Neural-network predictions

ML-r²SCAN+rVV10 predicts that monolayer GeSe on ZrC(100) has a unrelaxed work of separation of 1.0 J/m².
ML-r²SCAN+rVV10 predicts that monolayer PdS2 on NbN(100) has a unrelaxed work of separation of 2.5 J/m².
ML-r²SCAN+rVV10 gives an In(001) contact to Bi$_2$Te$_3$ monolayer a unrelaxed work of separation of 0.4 J/m².
ML-r²SCAN+rVV10 gives a TiN(100) contact to ZrS$_3$ monolayer a unrelaxed work of separation of 1.3 J/m².
ML-r²SCAN+rVV10 gives monolayer HfSe2 on Cu(110) a unrelaxed work of separation of 1.0 J/m².
ML-r²SCAN+rVV10 predicts that a Pd(110) contact to TiS$_3$ monolayer has a unrelaxed work of separation of 1.8 J/m².
ML-r²SCAN+rVV10 gives a NiSi$_2$(110) contact to GaTe monolayer a unrelaxed work of separation of 0.3 J/m².
ML-r²SCAN+rVV10 gives a Hf(0001) contact to MoSSe monolayer (Se side down) a unrelaxed work of separation of 2.1 J/m².
ML-r²SCAN+rVV10 predicts that an Os(10$\bar{1}$0) contact to PtS$_2$ monolayer has a unrelaxed work of separation of 3.0 J/m².
ML-r²SCAN+rVV10 predicts that monolayer SnSe2 on Cu(100) has a unrelaxed work of separation of 3.1 J/m².
ML-r²SCAN+rVV10 gives a ZrSiS contact to HfSe$_2$ monolayer a unrelaxed work of separation of 0.3 J/m².
ML-r²SCAN+rVV10 predicts that a NiAl(110) contact to PtS$_2$ monolayer has a unrelaxed work of separation of 1.4 J/m².